Task: estimate the ML-r²SCAN+rVV10 result for SrMgSn2Te2Se2 (P2/m) (remark: without LO-TO splitting).
Answer: top optical phonon 206 cm⁻¹

Q: What does ML-HSE06 give for C7H5MgNO5 (P21/c) (remark: without LO-TO splitting)?
A: The top optical phonon is 3530 cm⁻¹.

Q: What does ML-r²SCAN give for BeSiN2 (beryllium silicon nitride) (Cm) (remark: without LO-TO splitting)?
A: The top optical phonon is 971 cm⁻¹.

Task: estimate the ML-r²SCAN+rVV10 result for K9Na3Sm4Sb8 (P-1) (remark: without LO-TO splitting).
Answer: top optical phonon 195 cm⁻¹

Task: estimate the ML-r²SCAN result for Zr2TiPd4Sb4 (I-42m) (remark: without LO-TO splitting).
Answer: top optical phonon 236 cm⁻¹

Q: What does ML-HSE06 give for Sr4Ti3O10 (I4/mmm) (remark: without LO-TO splitting)?
A: The top optical phonon is 736 cm⁻¹.

Task: estimate the ML-r²SCAN result for NaBa4Sb3Te12 (Im-3m) (remark: without LO-TO splitting).
Answer: top optical phonon 179 cm⁻¹

Task: estimate the ML-r²SCAN+U result for Fr3UF7 (Cm) (remark: without LO-TO splitting).
Answer: top optical phonon 460 cm⁻¹

Q: What does ML-r²SCAN+rVV10 give for Cs4Ta2S11 (Pca21) (remark: without LO-TO splitting)?
A: The top optical phonon is 524 cm⁻¹.

Task: estimate the ML-r²SCAN+U result for La2CoF8 (C2/m) (remark: without LO-TO splitting).
Answer: top optical phonon 505 cm⁻¹

Task: estimate the ML-r²SCAN result for Ca2PdRh3O8 (R3m) (remark: without LO-TO splitting).
Answer: top optical phonon 611 cm⁻¹

Q: What does ML-r²SCAN give for Tl4ZrTi2O8 (C2/m) (remark: without LO-TO splitting)?
A: The top optical phonon is 809 cm⁻¹.

Task: estimate the ML-r²SCAN result for BaAl2MgO5 (C2/c) (remark: without LO-TO splitting).
Answer: top optical phonon 894 cm⁻¹

Q: What does ML-HSE06 give for Li2BiAuO4 (I4/mcm) (remark: without LO-TO splitting)?
A: The top optical phonon is 625 cm⁻¹.

Q: What does ML-r²SCAN give for BaGd4As2O12 (I4/m) (remark: without LO-TO splitting)?
A: The top optical phonon is 729 cm⁻¹.

Q: What does ML-r²SCAN+U give for Na6CoF12 (Pm) (remark: without LO-TO splitting)?
A: The top optical phonon is 610 cm⁻¹.

Q: What does ML-r²SCAN give for W3In (Pm-3n) (remark: without LO-TO splitting)?
A: The top optical phonon is 239 cm⁻¹.

Q: What does ML-PBE0 give for NiSrHfZrO6 (P43) (remark: without LO-TO splitting)?
A: The top optical phonon is 809 cm⁻¹.

Q: What does ML-r²SCAN give for CeNiGe2 (Cmcm) (remark: without LO-TO splitting)?
A: The top optical phonon is 271 cm⁻¹.

Q: What does ML-r²SCAN+U give for LaAc(BO3)2 (C2/c) (remark: without LO-TO splitting)?
A: The top optical phonon is 1276 cm⁻¹.

Task: estimate the ML-r²SCAN+rVV10 result for CH3NH3AsO2·H2O (P21) (remark: without LO-TO splitting).
Answer: top optical phonon 3424 cm⁻¹

Task: estimate the ML-r²SCAN+U result for RbNiF3 (rubidium nickel fluoride) (P63/mmc) (remark: without LO-TO splitting).
Answer: top optical phonon 489 cm⁻¹

Task: estimate the ML-r²SCAN+rVV10 result for BaMgSe2 (R-3m) (remark: without LO-TO splitting).
Answer: top optical phonon 240 cm⁻¹

Task: estimate the ML-r²SCANh result for CaTeO4 (I41/a) (remark: without LO-TO splitting).
Answer: top optical phonon 815 cm⁻¹